| Compound | Symmetry | Functional | Largest harvesting figure [GPa] |
|---|---|---|---|
| cubic silver tantalum selenide Ag3TaSe4 | P-43m | ML-r2SCAN+rVV10 and r2SCAN | 0.1 |
| tetragonal Li2BaGeS4 | I-42m | ML-r2SCAN | 1.0 |
| orthorhombic gadolinium indium oxide Gd3InO6 | Cmc21 | ML-r2SCAN and HSE06 | 4.1 |
| BiCu2YO6 | R3 | ML-r2SCAN | 3.9 |
| monoclinic Tl4Ga2Ni2Te7S | C2 | ML-r2SCAN+rVV10 and r2SCAN | 1.7 |
| MgZnIn2Te2P2 | Ima2 | ML-r2SCAN | 0.0 |
| cubic Cr4SiSe2F6 | F-43m | ML-r2SCAN | 1.5 |
| tetragonal Ag2CdSiSe4 | I-42m | ML-r2SCAN | 1.1 |
| monoclinic potassium platinum fluoride K3PtF7 | Cm | ML-r2SCAN | 0.3 |
| monoclinic GeGaP | P21 | ML-r2SCAN+rVV10 and r2SCAN | 0.3 |
| Na3SbS3 | P213 | ML-r2SCAN | 0.2 |
| orthorhombic Ag3VTe2S2 | Cmm2 | ML-r2SCAN+rVV10 and r2SCAN | 0.9 |
| monoclinic silver magnesium indium selenide AgMg2InSe4 | Cm | ML-r2SCAN+rVV10 and r2SCAN | 1.9 |
| rhombohedral bismuth gadolinium oxide BiGdO3 | R3c | ML-r2SCAN | 32.5 |
| orthorhombic strontium magnesium zirconium sulfide Sr2MgZrS5 | Cmc21 | ML-r2SCAN | 0.5 |
| orthorhombic YScBi2S3O3 | Pmn21 | ML-r2SCAN | 6.0 |
| Ag2Cu2TiS4 | I-42m | ML-r2SCAN | 1.5 |
| monoclinic gallium iron nitride GaFe2N3 | Cc | ML-r2SCAN | 1.6 |
| Ag2ZnAsO4 | P1 | ML-r2SCAN | 7.1 |
| monoclinic nickel gallium oxide NiGa2O4 | Cm | ML-r2SCAN | 0.8 |
| chalcopyrite BeSnP2 | - | ML-r2SCAN | 0.0 |
| hexagonal Ac6Mn2AlGaS14 | P63 | ML-r2SCAN and HSE06 | 6.2 |
| Li2GeO3 | Cmc21 | ML-r2SCAN | 9.0 |
| monoclinic strontium aluminum zirconium oxide Sr2Al2ZrO7 | P21 | ML-r2SCAN | 2.6 |
| monoclinic Cs3Sc(AsO4)2 | P21 | ML-r2SCAN | 0.6 |
| rhombohedral Zn3Ga2SeS5 | R3 | ML-r2SCAN | 0.3 |
| BaCaTi2O6 | Pmm2 | ML-r2SCAN | 33.7 |
| triclinic ZnInGaTe3Po | P1 | ML-r2SCAN+rVV10 and r2SCAN | 0.1 |
| monoclinic calcium zinc oxide CaZn2O3 | Cc | ML-r2SCAN | 25.5 |
| tetragonal ZnSiP2 | I-42d | ML-r2SCAN+rVV10 and r2SCAN | 0.1 |
| orthorhombic strontium lanthanum niobium nitride Sr2LaNbN4 | Pmn21 | ML-r2SCAN | 27.8 |
| hexagonal yttrium scandium oxide YScO3 | P63cm | ML-r2SCAN | 0.3 |